Compound  Symmetry  System  Functional  Remark  Result
Sr3SiO  Pnma  neutral O vacancy, O-rich  ML-r2SCAN+rVV10  -  E_form 7.14 eV
MgNb2Te4O2  P3m1  -  ML-vdW-DF3-opt2  -  estimated electronic band gap 0.00 eV
KBeSeBr  Pmma  F on Se's site  ML-r2SCAN+rVV10 with HSE06 band edges  further charges may be stable  donor level (1+/0) above Ev 2.93 eV
CsPuIrO6(40-1) surface  C2/m  -  ML-r²SCAN  -  work function φ 5.14 eV